# Machine-learning estimates (not simulated directly)

[ML-DFT-PBEsol] monoclinic Gd₂MgHfO₆ (P2₁/c): estimated band gap Eg = 4.13 eV
[ML-r²SCAN with HSE06's shift] non-crystalline Sc–Ti–O (21.4 at.% Sc, 15.5 at.% Ti and 63.1 at.% O) (remark: a learned potential made the glass; this method failed a lab check): estimated optical band gap Eg from the Tauc plot = 4.36 eV
[ML-DFT-r2SCAN] perovskite RhBiO₃: estimated band gap Eg = 0.68 eV
[an ML model of an optimally tuned hybrid] K2Hf2O5 (C2/m): estimated band gap Eg = 6.73 eV
[ML-DFT-HSE06] triclinic B₅H₉NSe₂ (P-1): estimated band gap Eg = 3.83 eV
[ML-r²SCAN+rVV10] indium monoselenide monolayer in contact with lead(100): work of adhesion W_adh for rigid separation = 0.30 J/m^2
[ML-HSE06+SOC] In0.0625Al0.9375N/In0.1875Al0.1875Ga0.625N on AlN(0001) (remark: this method failed a lab check): valence band step from In₀.₁₈₇₅Al₀.₁₈₇₅Ga₀.₆₂₅N to In₀.₀₆₂₅Al₀.₉₃₇₅N = -0.83 eV
[ML-DFT-r2SCAN] orthorhombic YTaB₄ (Pbam): bulk modulus B0 = 216 GPa
[ML-r²SCAN+rVV10 with HSE06 band edges] α-Co₂Si(001) on a cubic magnesium aluminate (100) substrate, fit 3 (remark: this method failed a lab check): ΦBn = 3.17 eV
[ML-G0W0 with spin-orbit coupling] orthorhombic CoCr₂SeS₃ (Imm2): estimated band gap Eg = 1.16 eV
[ML-r²SCAN with HSE06 band edges] monoclinic Na₃Ca₂SbS₆ (C2/m), La_{Na} defect, growth conditions giving the lowest defect formation energy (remark: further charges may be stable): formation energy (EF = Eg/2) = 0.21 eV
[ML-r²SCAN+rVV10] rhombohedral (O₂)PtF₆ (R-3): formation energy = -1.01 eV atom⁻¹
[ML-r²SCAN+rVV10] non-crystalline Al–Ti–Ba–O (16 at.% Al, 12 at.% Ti, 12 at.% Ba and 60 at.% O) (remark: a learned potential made the glass): volumetric mass density = 4.05 g/cm3
[ML-DFT-HSE06] triclinic Sr₃OsO₆ (P-1): estimated band gap Eg = 1.31 eV
[ML-r²SCAN+D3] non-crystalline GeTe (atomic ratio Ge:Te = 18:82) (remark: a learned potential made the glass): estimated gap without tail states = 0.92 eV
[ML-DFT-r2SCAN] TiRe on top of SiGe(110): areal energy density of the interface = 0.36 J/m^2